# A fitted model's guesses for known or invented materials

Calculations on ordered GeTe0.75Se0.25 [P2/c] (at 300 K) with ML-r²SCAN+rVV10 yield a median group speed of heat-conducting phonon modes of 1.69 km/s.
Calculations on Ca3Mn2Cu2Sb4 [P-3m1] (at 300 K) with ML-r²SCAN+rVV10 yield a median group speed of heat-conducting phonon modes of 2.10 km/s.
Calculations on NaHoS2 [R-3m] (at 300 K) with ML-r²SCAN+rVV10 yield a median group speed of heat-conducting phonon modes of 2.33 km/s.
With ML-r²SCAN+rVV10, we obtain for CaYAgTe3 [Cmcm] (at 300 K) a median group speed of heat-conducting phonon modes of 1.64 km/s.
With ML-r2SCAN, we obtain for Ca2AlN2Cl [Pnma] (at 300 K) a median group speed of heat-conducting phonon modes of 3.49 km/s.
Calculations on Ca4B6O13 [I-43m] (at 300 K) with ML-r2SCAN yield a median group speed of heat-conducting phonon modes of 4.19 km/s.
Calculations on TiVO4 [C2/m] (at 300 K) with ML-r²SCAN+U yield a median group speed of heat-conducting phonon modes of 3.78 km/s.
Calculations on Al2ZnCr2AgF15 [C2/c] (at 300 K) with ML-r²SCAN+U yield a median group speed of heat-conducting phonon modes of 2.22 km/s.
With ML-r²SCAN+rVV10, we obtain for LiIn5Se8 [P-42m] (at 300 K) a median group speed of heat-conducting phonon modes of 1.51 km/s.
Calculations on CsIrPbH6 [P3m1] (at 300 K) with ML-r2SCAN yield a median group speed of heat-conducting phonon modes of 1.48 km/s.
With ML-r2SCAN, we obtain for hexagonal elpasolite Cs2NaGaF6 (at 300 K) a median group speed of heat-conducting phonon modes of 1.91 km/s.
With ML-r²SCAN+U, we obtain for CrCd3Fe9Co2SnO22 [P21/c] (at 300 K) a median group speed of heat-conducting phonon modes of 3.13 km/s.
Calculations on germanium disulphide (GeS2) [I-42d] (at 300 K) with ML-r²SCAN+rVV10 yield a median group speed of heat-conducting phonon modes of 2.24 km/s.
With ML-r2SCAN, we obtain for Li2SrBe4O6 [P4/ncc] (at 300 K) a median group speed of heat-conducting phonon modes of 4.11 km/s.
With ML-r²SCAN+U, we obtain for MgBaO2 [P21/m] (at 300 K) a median group speed of heat-conducting phonon modes of 2.63 km/s.
With ML-r²SCAN+rVV10, we obtain for C12H14N10O [P-1] (at 300 K) a median group speed of heat-conducting phonon modes of 2.57 km/s.
Calculations on BaLaAuS3 [Cmcm] (at 300 K) with ML-r²SCAN+rVV10 yield a median group speed of heat-conducting phonon modes of 1.70 km/s.
Calculations on Mg2Ni(HSeO3)2(SeO3)2 [R3m] (at 300 K) with ML-r2SCAN yield a median group speed of heat-conducting phonon modes of 2.57 km/s.
With ML-r2SCAN, we obtain for NaPtRhO4 [Imma] (at 300 K) a median group speed of heat-conducting phonon modes of 2.75 km/s.
With ML-r2SCAN, we obtain for ordered Sr0.5Ca0.5GeB2S6 [Cm] (at 300 K) a median group speed of heat-conducting phonon modes of 2.08 km/s.
With ML-r2SCAN, we obtain for potassium tetrafluorocuprate(II) (K2CuF4) [C2/m] (at 300 K) a median group speed of heat-conducting phonon modes of 2.34 km/s.
With ML-r2SCAN, we obtain for BaAl2ZnO5 [I4/mcm] (at 300 K) a median group speed of heat-conducting phonon modes of 2.90 km/s.
Calculations on Sr6TbSc(CO3)6 [R-3] (at 300 K) with ML-r2SCAN yield a median group speed of heat-conducting phonon modes of 2.65 km/s.
Calculations on NiPtCl6 [R-3] (at 300 K) with ML-r²SCAN+U yield a median group speed of heat-conducting phonon modes of 2.07 km/s.